README: all listed values are machine-learned estimates of what the stated method would give and should not be cited as calculations or measurements. Some random noise has been added.

Q: What is the ML-predicted r2SCAN+rVV10 relaxed work of separation (impurity left on the energetically preferred surface) for an overlayer of Na(110) on C54-type TiSi2(001) with C at 1 monolayer coverage at the buried interface (remark: this method has passed no lab check, and failed one on pairs that react)? A: about 1.2 J/m2.
Turning to the Ag_i defect sitting between the TiSi2 (C54) film and the Ge(110) surface (remark: an idealized interface), the ML-predicted r2SCAN interfacial segregation energy amounts to -2.47 eV.
Entry for the Ir(001)/rhenium trioxide-type ReO3(110) interface with F at 13.5 atoms per nm² (remark: not checked against measurements): ML-predicted r2SCAN relaxed separation work (lower of the values for leaving the impurity on the film or on the substrate) = 0.8 J/m2.
With exchange and correlation described by ML-predicted HSE06, the binding energy (drop in energy from two distant neutral defects to one neutral pair) for the 1NN complex of the Fe-on-W substitution with the S monovacancy in bulk 2H-WS2 is about 1.5 eV.
Our ML-predicted HSE06 estimate of the binding energy (neutral pair relative to its separate neutral parts, positive if bound) for B at an interstitial site paired with one Y atom in place of a host Zn atom at nearest-neighbour distance in ZnSe is 1.1 eV.
Result for the interface between RuAl(110) and spinel-type MgAl2O4(001) containing 3/4 ML of F (remark: not checked against measurements), ML-predicted r2SCAN level, film-substrate work of separation (including relaxation, with the impurity remaining on the surface where it is more stable): about 0.4 J/m².
The ML-predicted HSE06 defect-pair binding energy (all species neutral, positive for attraction) for a defect pair in zinc-blende CdTe with Cr occupying one Cd site next to Cu occupying one Cd site is 1.57 eV.
When the defect in germanium made by adding an extra Ni atom between lattice sites to a dopant-vacancy complex of composition Sb3V is treated with ML-predicted HSE06, the interstitial trapping energy (energy before capture minus energy after, neutral charge states throughout) is 2.0 eV.
For the defect-pair binding energy for the Se_O substitutional defect and H at a site normally held by O in adjacent positions in the rock-salt MgO lattice (remark: all defects neutral), the ML-predicted HSE06 value is 0.2 eV.
The short answer is that the ML-predicted HSE06 neutral-pair binding energy for SiGe (F-43m) containing Ta on the Ge sublattice and the Sc interstitial as nearest neighbours is about 1.6 eV.
